NaCaWReO8 (I-4)
functional: ML-r²SCAN
ε(0): 9.2

Y3Lu4GaO16 (Cm)
functional: ML-r²SCAN+rVV10
formation energy per atom: -3.07 eV/atom

CoAl3O4F4 (Pmm2)
functional: ML-r²SCAN+U and HSE06
ε(0): 7.5

V2Sc6C7 (C2/m)
functional: ML-r²SCAN
estimated bandgap: 0.00 eV

HfPd3 on AlGaN2(0001)
functional: ML-r²SCAN with HSE06 band edges
remark: this method failed a lab check
n-type Schottky barrier height: 1.89 eV

LaAl7N8 (Cm), neutral La vacancy, La-rich
functional: ML-r²SCAN
formation enthalpy: 6.77 eV

Im-3m V(111) on C2221 Y3TaO7(110)
functional: ML-r²SCAN+rVV10
remark: this method failed a lab check
work of interfacial separation: 2.40 J/m2

Sr6Ca10Si10As15P9 (P3)
functional: ML-r²SCANh
ε(0): 16.2